Approximate values from a learned model for known or invented materials (not simulated directly)

Q: What does ML-r²SCAN give for alumina covered by crystalline YPb (remark: a learned potential made the glass; this method failed a lab check)?
A: The effective work function is 3.46 eV.

Task: estimate the ML-r²SCAN result for zirconia covered by Co3Pb (remark: a learned potential made the glass; this method failed a lab check).
Answer: effective work function 4.33 eV

Q: What does ML-r²SCAN give for hafnium oxide covered by Ta3Ni, with 7 O/nm² at the interface (remark: a learned potential made the glass; this method failed a lab check)?
A: The effective work function is 3.99 eV.

Task: estimate the ML-r²SCAN result for hafnium oxide covered by TlSi (remark: a learned potential made the glass; this method failed a lab check).
Answer: effective work function 3.86 eV